ML-r2SCAN+rVV10 gives CsSbOF4 (P21/m) a Young's modulus of 31.0 GPa.
ML-r2SCAN meta-GGA predicts that RhPd3Pt2 (I212121) has a Young's modulus of 208 GPa.